Predictions of a model fitted to DFT for possibly hypothetical materials (not simulated directly).

When the titanium indium lead oxide Ti18In3Pb2O13 in Pmm2 is calculated with ML-HSE, the estimated bandgap is 0.0 eV.
When C10H8Hg2N6S4 in C2/c is calculated with ML-HSE, the estimated bandgap is 3.9 eV.
We ran ML-GW (G₀W₀@r2SCAN) on the zinc indium tantalum oxide Zn2InTaO6 in R3 and found that its estimated bandgap is 4.8 eV.
When the scandium tungsten nitride Sc3WN5 in C2/m is calculated with ML-G0W0 with spin-orbit coupling, the estimated bandgap is 1.8 eV.
When the lithium magnesium chromium selenide LiMgCr4Se8 in F-43m is calculated with ML-HSE, the estimated bandgap is 0.0 eV.
We ran ML-HSE on ordered CsW1.5Mo1.5Se3 in R3 and found that its estimated bandgap is 0.2 eV.
We ran ML-HSE on CoO8P2Sr in R-3 and found that its estimated bandgap is 2.4 eV.
When Cs2Ni2PuS4 in P1 is calculated with ML-HSE, the estimated bandgap is 1.2 eV.
We ran ML-HSE on the potassium rubidium actinium chloride K2RbAcCl6 in C2/m and found that its estimated bandgap is 6.4 eV.
We ran ML-GW (G₀W₀@r2SCAN) on the lutetium palladium oxide Lu2PdO4 in Cmce and found that its estimated bandgap is 1.9 eV.
When the titanium copper oxide Ti2Cu7O9 in R-3m is calculated with ML-HSE, the estimated bandgap is 0.0 eV.
When Ra2S3Sb2 in R-3m is calculated with ML-HSE06 with spin-orbit coupling, the estimated bandgap is 0.1 eV.
When InGaMo2O8 in I4/mmm is calculated with ML-HSE, the estimated bandgap is 2.9 eV.
We ran ML-HSE on the titanium chromium silicide TiCrSi in Amm2 and found that its estimated bandgap is 0.0 eV.
We ran ML-DD-RSH-CAM with spin-orbit coupling on SrCu2SiSe4 in Cmmm and found that its estimated bandgap is 2.3 eV.
When indium trifluoride in Im-3 is calculated with ML-HSE, the estimated bandgap is 6.5 eV.
We ran ML-HSE on Na3NdBr6 in R3 (remark: 4f levels left out) and found that its estimated bandgap is 5.6 eV.
We ran ML-HSE on In36IrSe17Te18 in P3m1 and found that its estimated bandgap is 0.6 eV.
When C18H10Cl2N2O2 in P-1 is calculated with ML-HSE, the estimated bandgap is 2.6 eV.
We ran ML-HSE on the manganese chromium titanium telluride Mn2CrTiTe6 in R3 and found that its estimated bandgap is 0.0 eV.
We ran ML-HSE on MoZn15 intermetallic in P-6m2 and found that its estimated bandgap is 0.0 eV.
When the rubidium thallium indium chloride Rb2TlInCl4 in P2/m is calculated with ML-HSE, the estimated bandgap is 3.8 eV.
When AsRb2S3 in C2/m is calculated with an ML model of an optimally tuned hybrid with spin-orbit coupling, the estimated bandgap is 4.2 eV.
When C26H29NO6 in P1 is calculated with ML-HSE, the estimated bandgap is 4.0 eV.